These notes report only estimates from a machine-learned model of what the named methods would give, not calculations or measurements. Some random noise has been added.

Result for ζ-Fe2N-type Mo2C(111) covered first with Mn at a dose of 2.0e14 cm^-2 and then with Pd(111) (remark: not checked against measurements), ML-estimated r2SCAN level, film-substrate work of separation (including relaxation, with the impurity remaining on the surface where it is more stable): 3.43 J/m2.
With ML-estimated r2SCAN, the interfacial work of separation for the Rh(111)/PtCoO2(01-12) (delafossite structure) interface after the addition of 1.2e15 S atoms per square centimetre (remark: not checked against measurements) is 0.58 J/m2.
Property: relaxed work of separation (impurity left on the energetically preferred surface); system: the Au(111)/CeO2(110) (fluorite structure) junction incorporating 2.4 atoms of O per square nanometre (remark: this method failed a lab check: a work of adhesion's change between two substrates); ML-estimated r2SCAN+rVV10 value: 1.1 J/m2.
ML-estimated r2SCAN+rVV10 relaxed separation work (lower of the values for leaving the impurity on the film or on the substrate) for an interface holding 3.8 atoms/nm² of S between Ni(111) and rutile-type RuO2(110) (remark: this method has passed no lab check, and failed one on pairs that react): about 1.45 J/m2.
Based on ML-estimated r2SCAN, the work of adhesion (energy per area to part the interface into relaxed surfaces, leaving the impurity where the energy is lower) for a film of Re(0001) on NbN(001) (rock salt structure) with 5.2e14 atoms/cm² of N at the interface (remark: not checked against measurements) is estimated at 2.3 J/m².
Q: What is the ML-estimated r2SCAN relaxed separation work (lower of the values for leaving the impurity on the film or on the substrate) for Au(111) in contact with monoclinic tungsten trioxide-type WO3(001) across an interface containing H at 0.20 monolayer coverage (remark: not checked against measurements)? A: 0.1 J/m2.
Next is an overlayer of Pd(111) on tugarinovite-type MoO2(-101) with Cr at a coverage of 1/4 ML at the buried interface (remark: not checked against measurements), where ML-estimated r2SCAN puts the relaxed film-substrate work of separation at 1.3 J/m2.
If you need the relaxed film-substrate work of separation for the Ru(0001)/rock salt-type MgO(110) junction incorporating B at an areal density of 7.2 nm^-2 (remark: this method failed a lab check: a work of adhesion's change between two substrates), ML-estimated r2SCAN+rVV10 gives about 3.5 J/m².
Within ML-estimated r2SCAN, the relaxed interfacial work of separation for the Nb(110)/LiF(110) (rock salt structure) interface after the addition of an amount of Cl equivalent to 1 ML (remark: not checked against measurements) comes to 0.01 J/m².
The interfacial work of separation obtained with ML-estimated r2SCAN+rVV10 for Nb(110) on ZrO2(100) (polar orthorhombic hafnia structure) with an amount of Mn equivalent to 0.20 ML trapped beneath the film (remark: this method failed a lab check: a work of adhesion's change between two substrates) is about 2.40 J/m2.
ML-estimated r2SCAN | a film of Mg(0001) on calcium hexaboride-type LaB6(111) with S at 8.4 atoms per nm² at the interface (remark: not checked against measurements) | impurity-modified work of separation | 0.05 J/m²
Our ML-estimated r2SCAN+rVV10 estimate of the relaxed interfacial work of separation for a film of Sn(100) on SrO(110) (rock salt structure) with P at 0.92 monolayer coverage at the interface (remark: this method failed a lab check: a work of adhesion's change between two substrates) is 0.5 J/m2.
ML-estimated r2SCAN impurity-modified work of separation for an interface holding O at a coverage of 1/4 ML between W(110) and X1 oxyorthosilicate-type La2SiO5(-101) (remark: not checked against measurements): about 0.7 J/m2.
Method: ML-estimated r2SCAN+rVV10; property: relaxed interfacial work of separation; structure: an overlayer of Pd(001) on BaO-ended cubic perovskite-type BaTiO3(001) with Ti at a dose of 6.3e14 cm^-2 at the buried interface (remark: this method failed a lab check: a work of adhesion's change between two substrates); value: 1.5 J/m2.
